Rough figures, taken from calculations and perturbed at random

approximate HSE06 predicts that Li substituting for Ga next to a S atom occupying an O site in monoclinic Ga2O3 (remark: Li_Ga–S_O(+6) may not be converged; S_O(+4) may not be converged; the host may rearrange around S_O(+4)) has a binding energy of the pair in charge state +6 of 6.35 eV.
approximate HSE06 gives a complex of substitutional Ga on the Ge site and the V_O defect at nearest-neighbour separation in rutile GeO2 a binding energy (positive if they attract) (Fermi level at the conduction band's bottom) of 0.12 eV.